At the ML-r²SCAN+rVV10 with HSE06 band edges level, rock-salt NaI (100) on an orthorhombic RuSb$_{2}$ (110) substrate, fit 2 shows a VBM of NaI relative to RuSb$_{2}$ of -1.5 eV.

At the ML-r²SCAN+rVV10 with HSE06 band edges level, hexagonal GaN (10$\bar{1}$0) on an orthorhombic InVO$_{4}$ (010) substrate shows a VBM of GaN relative to InVO$_{4}$ of 1.7 eV.

According to ML-r²SCAN+rVV10 with HSE06 band edges, tetragonal Rb$_{2}$HgO$_{2}$ (110) on a tetragonal CuInSe$_{2}$ (101) substrate has a VBM of Rb$_{2}$HgO$_{2}$ relative to CuInSe$_{2}$ of -1.5 eV.

At the ML-r²SCAN+rVV10 with HSE06 band edges level, tetragonal Rb$_{2}$CaH$_{4}$ (001) on a monoclinic CaGa$_{4}$O$_{7}$ (110) substrate shows a VBM of Rb$_{2}$CaH$_{4}$ relative to CaGa$_{4}$O$_{7}$ of 0.9 eV.

At the ML-r²SCAN+rVV10 with HSE06 band edges level, tetragonal ZnGa$_{2}$S$_{4}$ (100) on a tetragonal AgAlS$_{2}$ (110) substrate shows a VBM of ZnGa$_{2}$S$_{4}$ relative to AgAlS$_{2}$ of -0.6 eV.

At the ML-r²SCAN+rVV10 with HSE06 band edges level, trigonal ThCu$_{2}$P$_{2}$ (0001) on a cubic SnTe (100) substrate shows a VBM of ThCu$_{2}$P$_{2}$ relative to SnTe of -0.4 eV.

At the ML-r²SCAN+rVV10 with HSE06 band edges level, C2/c Bi2Se3O10(11-1) on Fm-3m CaO(100) shows a VBM of Bi$_{2}$Se$_{3}$O$_{10}$ relative to CaO of -1.4 eV.

According to ML-r²SCAN+rVV10 with HSE06 band edges, Fm-3m PbS(110) on R3m ZrCl2(0001) has a VBM of PbS relative to ZrCl$_{2}$ of -0.1 eV.